About these data: all values are estimated by a machine-learned model of the named method and are neither calculated nor measured. Some random noise has been added.

With exchange and correlation described by ML-HSE06, the binding energy (drop in energy from two distant neutral defects to one neutral pair) for Se substituting for Ge immediately neighbouring a vacant lattice site in Ge is 2.32 eV.
For the nearest-neighbour pair of substitutional Cl on the Ge site and the F_Ge substitutional defect in Ge (Fd-3m), the pairing energy (isolated neutral defects minus neutral pair, positive if bound) expected from ML-HSE06 is about 2.2 eV.
The value we adopt for the ML-HSE06 defect-pair binding energy of the first-neighbour pair formed by Hf occupying one Si site and the Sc-on-Si substitution in SiGe (F-43m) (remark: all defects neutral) is about 0.3 eV.
Property: neutral-interstitial binding energy; system: a single TeV defect in Si (Fd-3m) after capturing the Zn interstitial; ML-HSE06 value: 4.6 eV.
Question: For the Li-on-Ge substitution directly beside As on the Ge sublattice in SiGe, ordered as zinc blende (the real alloy is random), what is the binding energy (neutral pair relative to its separate neutral parts, positive if bound) in ML-HSE06? Answer: about 1.2 eV.
When an interstitial Ni atom held at a single GaV defect in silicon is treated with ML-HSE06, the trapping energy (energy released when the neutral cluster binds one more neutral interstitial) is 3.2 eV.
In this work, the trapping energy (energy released when the neutral cluster binds one more neutral interstitial) for the complex formed when the C_i defect joins a vacancy whose nearest neighbours include four Te in Ge (Fd-3m) at the ML-HSE06 level is 0.7 eV.
The value we adopt for the ML-HSE06 pair dissociation energy (energy needed to split the neutral pair into isolated neutral defects) of the 1NN complex of the Ag-on-Ge substitution with Sn occupying one Ge site in Ge (Fd-3m) is -0.3 eV.
The defect binding energy (pair and separate parts all uncharged, positive means bound) that ML-HSE06 assigns to Bi on the Ge sublattice in the first coordination shell of the Zr-on-Ge substitution in SiGe, ordered as zinc blende (the real alloy is random) is 1.2 eV.
For the neutral complex binding energy for interstitial Hf next to the Pd_Ge substitutional defect in Ge (Fd-3m), the ML-HSE06 value is about 2.0 eV.
This section concerns an interstitial Cu atom bound to the vacancy-centred InV cluster in germanium, whose interstitial detachment energy (cost of moving the added interstitial far from the cluster, all species neutral) in ML-HSE06 is 3.1 eV.
Evaluating the interstitial binding energy (relative to the existing neutral cluster and a distant neutral interstitial, positive if bound) for an extra Pt atom between lattice sites attached to a monovacancy with four Si substituted in its first shell in germanium with ML-HSE06 gives 4.9 eV.
Within ML-HSE06, the attachment energy (one extra neutral interstitial joining a neutral cluster, positive if bound) for Si containing the O_i defect attached to a cluster of two Bi substituted next to a vacancy comes to 2.12 eV.
